- a-SiO2–Al2O3–Sc2O3 (83.7 mol% SiO2, 13.4 mol% Al2O3, 2.9 mol% Sc2O3): ML-r²SCAN (remark: a learned potential made the glass) predicted Eg including tail states 4.57 eV
- a-Ge0.79Ta0.21O1.28N0.55: ML-HSE (remark: a learned potential made the glass) predicted Eg including tail states 3.35 eV
- a-S91As9: ML-HSE (remark: a learned potential made the glass) predicted energy gap excluding band tails 3.17 eV
- a-Al2O3–Ta2O5–La2O3–SiO2 (35.9 mol% Al2O3, 18.8 mol% Ta2O5, 16.2 mol% La2O3, 29.1 mol% SiO2): ML-HSE (remark: a learned potential made the glass) predicted Eg including tail states 5.30 eV
- a-La0.46Si0.42Al0.12O1.51N0.13: ML-r²SCAN (remark: a learned potential made the glass) predicted Eg including tail states 3.87 eV
- amorphous Si68Sr18La14 oxynitride with 27% N: ML-HSE (remark: a learned potential made the glass) predicted Eg including tail states 4.45 eV
- a-GeO2-TiO2 (molar ratio 82:18): ML-r²SCAN (remark: a learned potential made the glass) predicted Eg including tail states 3.64 eV
- amorphous Mg61Y29As10 oxide: ML-r²SCAN (remark: a learned potential made the glass) predicted Eg including tail states 3.56 eV
- a-Ge51S28Te12As9: ML-r2SCAN+D3 (remark: a learned potential made the glass) predicted energy gap excluding band tails 1.27 eV
- a-Si0.76La0.24O1.41N0.31: ML-r²SCAN (remark: a learned potential made the glass) predicted Eg including tail states 3.59 eV
- amorphous Si58Ta32Co10 oxynitride with 28% N: ML-r²SCAN (remark: a learned potential made the glass) predicted Eg including tail states 2.46 eV
- amorphous Sb84Ti11Sr5 oxide: ML-r²SCAN (remark: a learned potential made the glass) predicted Eg including tail states 2.52 eV